Note: every value here is a machine-learned estimate of the named method's result; none was calculated or measured. Some random noise has been added.

Surrogate r2SCAN predicts the work of separation for Sn(100) bonded to TiSi2(010) (C54 structure) with 0.50 ML of F in between (remark: not checked against measurements) to be about 0.50 J/m².
For the binding energy (cost of moving the two defects far apart, all species neutral) for a pair of adjacent defects in Si comprising the Se_Si substitutional defect and substitutional Te on the Si site, the surrogate HSE06 value is 1.7 eV.
At the surrogate r2SCAN level, the dopant segregation energy for interstitial C sitting between the TaRh3 film and the Si(110) surface (remark: an idealized interface) is -1.96 eV.
Within surrogate HSE06, the pair binding energy (neutral charge states, negative if unbound) for α-Al2O3 with Pt at an interstitial site sitting right next to a single vanadium atom replacing Al comes to 2.2 eV.
Result for Ga substituting for Si at an interface site in the Zr3In/Si(001) stack (remark: an idealized interface), surrogate r2SCAN level, segregation energy (dopant energy at the best interface site minus that inside the semiconductor): about -0.9 eV.
With surrogate r2SCAN, the relaxed separation energy per unit area for the NiAl(110)/TaN(110) (rock salt structure) boundary decorated with 0.50 ML of N (remark: not checked against measurements) is 1.22 J/m2.
Within surrogate HSE06, the capture energy (drop in energy on adding one neutral interstitial to the neutral cluster) for a vacancy whose nearest neighbours include three Mg in Ge with interstitial C attached comes to about 3.2 eV.
